Machine-learning estimates, not calculations

formula & functional & remark & ideal work of separation (W$_{sep}$) [J/m²] \\
\hline
tetragonal trinickel phosphide (100)/rock-salt terbium monotelluride (100) & surrogate r²SCAN+rVV10 & - & 2.18 \\
fcc silver(110)/zinc-blende beryllium telluride (111)B & surrogate r²SCAN+rVV10 & this method failed a lab check: work of separation & 1.03 \\